Predictions of a model fitted to DFT for known or invented materials (not calculations)

Calculations on tetragonal LaTh2Ga2Fe4Ge5 (P4/mmm, #123) with ML-r2SCAN meta-GGA yield an imaginary part of the interband dielectric function at 1.25 eV of 27.2.
With ML-r2SCAN meta-GGA, we obtain for trigonal Ca3V6Zn6H6N2 (P-3m1, #164) an imaginary part of the interband dielectric function at 1.25 eV of 25.9.